Rough figures, taken from calculations and perturbed at random

compound, case, method, "complex binding energy, Ti_Hf(-2) + O_i(-2) → Ti_Hf–O_i(-4) [eV]"
polar orthorhombic HfO2, nearest-neighbor pair of interstitial O and Ti in place of one Hf atom, approximate HSE06, -0.58